# Neural-network predictions for possibly hypothetical materials (not calculations)

When a-Al$_{0.77}$Hf$_{0.17}$Zr$_{0.06}$O$_{1.61}$ is calculated with ML-r²SCAN+rVV10 (remark: a learned potential made the glass), the formation energy is -3.35 eV/atom.
We ran ML-r²SCAN+rVV10 on a-B$_{0.09}$Te$_{0.77}$S$_{0.14}$ (remark: a learned potential made the glass) and found that its formation energy is 0.02 eV/atom.
When amorphous Si90B10 oxynitride with 77% N is calculated with ML-r²SCAN+rVV10 (remark: a learned potential made the glass), the formation energy is -1.40 eV/atom.
We ran ML-r²SCAN+rVV10 on a-Si$_{0.61}$Al$_{0.24}$Zn$_{0.15}$O$_{1.73}$ (remark: a learned potential made the glass) and found that its formation energy is -2.84 eV/atom.
We ran ML-r²SCAN+rVV10 on a-Cr$_{0.53}$B$_{0.47}$ (1.506 g/cm3) (remark: a learned potential made the glass) and found that its formation energy is 0.16 eV/atom.
When amorphous hafnium lanthanum oxynitride (La/(Hf+La) = 0.11, N/(N+O) = 0.42) is calculated with ML-r²SCAN+rVV10 (remark: a learned potential made the glass), the formation energy is -2.87 eV/atom.
We ran ML-r²SCAN+rVV10 on a-Ge$_{0.23}$Sb$_{0.15}$Te$_{0.15}$Se$_{0.47}$ (remark: a learned potential made the glass) and found that its formation energy is -0.13 eV/atom.
We ran ML-r²SCAN+rVV10 on amorphous Mg47B37Ir16 oxide (remark: a learned potential made the glass) and found that its formation energy is -2.59 eV/atom.
When amorphous Mo73B27 oxide is calculated with ML-r²SCAN+rVV10 (remark: a learned potential made the glass), the formation energy is -2.28 eV/atom.
When Co$_{0.67}$Ta$_{0.28}$Ni$_{0.05}$ metallic glass is calculated with ML-r2SCAN meta-GGA (remark: a learned potential made the glass), the formation energy is 0.03 eV/atom.
We ran ML-r²SCAN+rVV10 on amorphous La43Ti29B28 oxide (remark: a learned potential made the glass) and found that its formation energy is -3.38 eV/atom.
We ran ML-r²SCAN+rVV10 on a-Hf$_{0.43}$Sr$_{0.25}$Te$_{0.17}$Si$_{0.15}$O$_{1.75}$ (remark: a learned potential made the glass) and found that its formation energy is -3.07 eV/atom.